The numbers that follow are not calculations or measurements: all are machine-learned estimates of what the specified method would give. Some random noise has been added.

With the estimated HSE06 functional, the trapping energy (energy released when the neutral cluster binds one more neutral interstitial) for the complex formed when the Au_i defect joins a vacancy with two Al on neighbouring lattice sites in Si works out to 4.8 eV.
The estimated HSE06 result for the defect-pair binding energy (all species neutral, positive for attraction) of a single In atom replacing Si as a nearest neighbour of one Re atom in place of a host Si atom in SiGe is about 0.51 eV.
The estimated HSE06 functional places the neutral-pair binding energy for substitutional Sn and a single C interstitial in adjacent positions in the Si lattice at about 0.7 eV.
In the estimated HSE06 description of a defect pair in Ge (Fd-3m) with a single C interstitial next to one B atom in an interstitial position, the association energy (energy released on pairing, with all species neutral) is about 3.16 eV.
For a complex of one Ca atom in place of a host Si atom and Mg substituting for Si at nearest-neighbour separation in silicon, estimated HSE06 gives the pair binding energy (neutral charge states, negative if unbound) as 2.1 eV.
For one In atom in place of a host Ge atom and the P_Ge substitutional defect side by side in Ge (remark: all defects neutral), estimated HSE06 gives the pair binding energy as 1.4 eV.
In estimated HSE06, the binding energy (cost of moving the two defects far apart, all species neutral) associated with a substitutional Br atom immediately neighbouring the In-on-Si substitution in Si is about 2.5 eV.
With exchange and correlation described by estimated HSE06, the defect-pair binding energy (all species neutral, positive for attraction) for an extra Au atom between lattice sites and substitutional Ru in adjacent positions in the Si lattice is about 1.9 eV.
Property: association energy (energy released on pairing, with all species neutral); system: Ba occupying one Si site paired with a single Ca atom replacing Si at nearest-neighbour distance in SiGe; estimated HSE06 value: about 1.2 eV.
Going by estimated HSE06, the binding energy for substitutional Pd in the first coordination shell of the Cu interstitial in silicon (remark: all defects neutral) should be about 1.9 eV.
